Output of a DFT surrogate

Formula & Space group & Functional & Elastic modulus c$_{12}$ [GPa] \\
\hline
MgTi$_{4}$N$_{2}$S & No. 187 & ML-DFT (r2SCAN) & 77 \\
Hf5Ru4Cu & P4/mmm & ML-DFT (r2SCAN) & 109 \\